Machine-learning estimates, not calculations

Zn(0001) on SrMoO4(112) (scheelite structure)
functional: ML-r2SCAN+rVV10
remark: this method failed a lab check: a work of adhesion's change between two substrates
interfacial work of separation: 0.43 J m-2

P-6m2 ZrTe(10-11) on I4/mcm Nb5Ge3(101)
functional: ML-r2SCAN+rVV10
interfacial work of separation: 3.28 J m-2

MoC(11-20) [P-6m2]/LaCuO3(10-14) [R-3c]
functional: ML-r2SCAN+rVV10
interfacial work of separation: 3.79 J m-2

Fm-3m NdSe(100) on Pm-3m TiRu(100)
functional: ML-r2SCAN+rVV10
interfacial work of separation: 2.78 J m-2